Estimates from a network trained on simulations for real and hypothetical materials (not calculations).

a-Al$_2$O$_3$ with a CaIr overlayer / ML-r²SCAN (remark: a learned potential made the glass; this method failed a lab check) / effective work function: 3.32 eV
orthorhombic Sr$_4$ErIO$_8$ (Cmmm, no. 65) / ML-r²SCAN+U (remark: without LO-TO splitting) / highest zone-center phonon: 736 cm⁻¹